Estimated by a model fitted to DFT

1. Nb3Se4 (11-20) [P63/m] grown on Nb2Se (001) [C2/m]: surrogate r2SCAN+rVV10 separation work 0.6 J/m²